Rough figures, taken from calculations and perturbed at random.

The binding energy (positive if they attract) (between neutral defects) for barium substituting for hafnium neighboring titanium substituting for hafnium (BaHf–TiHf) in baddeleyite-type HfO2 (remark: the host may rearrange around Ba_Hf–Ti_Hf(0); the host may rearrange around Ba_Hf(0)), according to approximate HSE06, is about 0.85 eV.
Note on a substitutional boron dopant neighboring a substitutional platinum dopant (BSi–PtSi) in diamond cubic Si (Fd-3m, no. 227): transition level below conduction band (+1/0) with approximate HSE06 is about 0.80 eV.
Approximate r2SCAN+rVV10 with HSE06 band edges | a WSeS/MoTe2 heterobilayer | electron barrier from the lower sheet into the upper | about 0.05 eV
Based on approximate r2SCAN, the binding energy (positive if they attract) (Si_Al(+1) + v_Al(0) → Si_Al–v_Al(+1)) for silicon substituting for aluminum neighboring an aluminum vacancy (SiAl–VAl) in B3 AlAs (remark: Si_Al–v_Al can rearrange into a lower defect; v_Al can rearrange into a lower defect) is estimated at 0.4 eV.
The work of separation for cubic LaP (100) on cubic HfO2 (111), according to approximate r2SCAN+rVV10, is 0.8 J/m².
With approximate r2SCAN, the free energy of segregation to grain boundaries for Cd in Rh at 700 K is -0.29 eV.
Based on approximate r2SCAN, the upper bound on the migration barrier (in all three dimensions) for migration of the iron interstitial in ZnO (P63mc, no. 186, wurtzite, q=+3, unpaired electrons: 5) (remark: In r2SCAN a form with the displaced host atom further from the guest, or the host further rearranged, lies up to 0.3 eV below the lowest compact form) is estimated at about 1.4 eV.
For boron substituting for silicon neighboring an interstitial potassium atom (B_Si–K_i) in low quartz (SiO2) (remark: the host may rearrange around B_Si–K_i(-2); some electrons of B_Si–K_i(-2) may be the host's own), the metastable transition level below conduction band (-1/-2) expected from approximate HSE06 is about 1.7 eV.
In the approximate HSE06 description of magnesium substituting for zinc neighboring a zinc vacancy (MgZn–VZn) in InGaZnO4 (P2/m, no. 10, ordered alloy) (remark: the host may rearrange around Mg_Zn–v_Zn(+1); a lower state of Mg_Zn–v_Zn(+1) may be missing; the host may rearrange around Mg_Zn–v_Zn(0)), the metastable transition level above valence band (+1/0) is 1.51 eV.
Result for ErSb on AlGaN2(000-1) (remark: this method failed its lab check; 4f levels left out), approximate r2SCAN with HSE06 band edges level, hole barrier: about 0.7 eV.
Applied to lithium substituting for zinc neighboring tungsten substituting for indium (LiZn–WIn) in InGaZnO4 (P2/m, no. 10, ordered alloy) (remark: W_In(+3) may not be converged), approximate HSE06 gives the binding energy (positive if they attract) (Li_Zn(-1) + W_In(+3) → Li_Zn–W_In(+2)) as about 0.84 eV.
At the approximate r2SCAN level, the segregation energy (from the interior of Si) for interstitial Cu at the Ge/Si(111) interface (1.95×10¹⁴ cm⁻²) (remark: another sort of site lies lower) is about 0.02 eV.
In this work, the segregation energy (from the interior of Si) for P incorporated on Ge or Si sites at the boundary between the Si0.5Ge0.5 layer and the underlying Si(001) (1.69×10¹⁴ cm⁻²) (remark: the alloy is an ordered stand-in) at the approximate HSE06 level is about 0.0 eV.
For the activation energy of diffusion of the tungsten–vacancy pair moving on the rhodium sublattice in Rh (Fm-3m, no. 225, fcc), approximate r2SCAN yields about 4.13 eV.
The approximate r2SCAN functional places the segregation energy (from the interior of GaN) for substitutional Mg on the Ga or In site at the In0.25Ga0.75N/GaN(0001) heterointerface (2.85×10¹⁴ cm⁻²) at about -0.11 eV.
For the conduction offset (film less substrate) for orthorhombic SrBi2Ta2O9 (100) on top of cubic CuBr (100), the approximate r2SCAN+rVV10 with HSE06 band edges value is about -1.1 eV.
